At the ML model of a dielectric-dependent hybrid + SOC level, β-Al0.75In0.5Ga0.75O3/β-Al0.75In0.25GaO3 on β-Al0.5In0.5GaO3(001) (remark: this method failed a lab check) shows a hole barrier from the first layer into the second of 0.0 eV.
According to an ML model of a dielectric-dependent hybrid + SOC, the PbSnO$_3$–LaAl$_{0.5}$Y$_{0.5}$O$_3$ heterointerface (substrate: Sr$_{0.5}$Pb$_{0.5}$ZrO$_3$(001)) (remark: this method failed a lab check) has a hole barrier from the first layer into the second of 0.5 eV.